formula	space group	case	functional	remark	result
Sr2RhF7	P21/c, No. 14	-	ML-r²SCAN0	-	static dielectric constant 7.5
β-Ga1.75In0.25O3/β-Ga1.5In0.5O3 heterostructure on β-Al0.25Ga1.75O3(010)	-	-	an ML model of a dielectric-dependent hybrid + spin-orbit coupling	this method failed a lab check	electron barrier from the first layer into the second -0.28 eV
ScMg13	Fm-3c	-	ML-r2SCAN meta-GGA	-	bulk modulus 41.1 GPa
melt-quenched amorphous silicon aluminum zirconium oxynitride (Si0.53Al0.43Zr0.04O1.148N0.425)	-	-	an ML model of a learned potential	-	density 2.84 g/cm³
Cs3GaS3	P21/c, No. 14	-	ML-r2SCAN meta-GGA	-	hole mass 11.4 m_e
stack of two Sb2TeSe2 monolayers	-	-	ML-r²SCAN+rVV10	this method failed a lab check	work of separation 0.311 J/m²
AgRhTe4	P2/m, No. 10	-	ML-r²SCAN+rVV10	-	shear modulus 25.9 GPa
amorphous Ta0.8Si0.2O2.4 on Ga2AsP	-	-	ML-r²SCAN with hybrid band edges	a learned potential made the glass; this method failed a lab check	electron barrier 0.83 eV
stack of two FeC2N2S2 monolayers	-	-	ML-r²SCAN+rVV10	this method failed a lab check	work of separation 0.217 J/m²
Bi3SbSe6	P21/m	-	ML-r²SCAN+D4	-	formation energy -0.37 eV per atom
Na2Mg2(SO4)3	Pbcn	N on O's site	ML-HSE06 hybrid DFT	further charges may be stable	transition level above valence band (+1/0) 0.94 eV
SrGeAsP	I212121	(110) surface, from the bulk band edges	ML-r2SCAN meta-GGA	-	ionization energy 3.79 eV